Calculated results with some random noise added

[approximate HSE] monoclinic HfO2 (P21/c), Ca on Hf's site next to N on O's site (remark: the host may rearrange around N_O(+3)): binding energy (positive if they attract) (Ca_Hf(-2) + N_O(+3) → Ca_Hf–N_O(+1)) = 2.41 eV